These calculated values have been blurred a little, so none is exact.

Our approximate r2SCAN meta-GGA estimate of the energy barrier for migration within the (0 0 1) plane for N diffusing interstitially in tetragonal tin monoxide (P4/nmm, charge state -1) (remark: In r2SCAN a form with the displaced host atom further from the guest, or the host further rearranged, lies up to 0.5 eV below the lowest compact form) is about 1.6 eV.
If approximate HSE06 hybrid DFT is used for Hf diffusing interstitially in rhombohedral lanthanum aluminate (R$\bar{3}$c, charge state +2, unpaired electrons: 2) (remark: In HSE06 the form with 0 unpaired electrons is 0.05 eV lower, and its own barrier is 2.66 eV), the resulting barrier to long-range migration in three dimensions is 2.3 eV.
In the case of diffusion of Sc-site Y via Sc vacancies in bixbyite scandium oxide (Ia$\bar{3}$, charge state -3), the E$_{mig}$ along [1 1 $\bar{1}$] from approximate HSE06 hybrid DFT is about 2.82 eV.
The value we adopt for the approximate r2SCAN meta-GGA E$_{mig}$ along [0 0 1] of Ge migration by the interstitial mechanism in Si2N2O (Cmc21, orthorhombic, charge 0) is 0.9 eV.
For reference, the approximate HSE06 hybrid DFT barrier to long-range migration in three dimensions for Sn diffusing interstitially in diamond-cubic germanium (Fd$\bar{3}$m, charge state 0) (remark: The lowest form's or the saddle's largest moves, in the smaller cell and then in HSE06, add up to over 0.8 Å, so HSE06's value is less sure) is 0.94 eV.
Next is diffusion of Zr-site Si via Zr vacancies in monoclinic zirconia (P2$_{1}$/c, charge state -4), where approximate HSE06 hybrid DFT puts the energy barrier for migration within the (0 1 $\bar{1}$) plane at about 4.48 eV.
Checked the approximate HSE06 hybrid DFT barrier to long-range migration in three dimensions for N diffusing interstitially in zinc-blende gallium phosphide (F$\bar{4}$3m, charge state -1) and got 2.14 eV.
Approximate r2SCAN meta-GGA barrier to long-range migration in three dimensions for Au migration by the interstitial mechanism in YF3 (Pnma, orthorhombic, charge -1): about 0.61 eV.
